ML-r²SCAN with HSE06's shift predicts that melt-quenched amorphous SiO2–Bi2O3–PbO (71 mol% SiO2, 18.3 mol% Bi2O3, 10.7 mol% PbO) (remark: a learned potential made the glass; this method failed a lab check) has an estimated Tauc gap of 4.3 eV.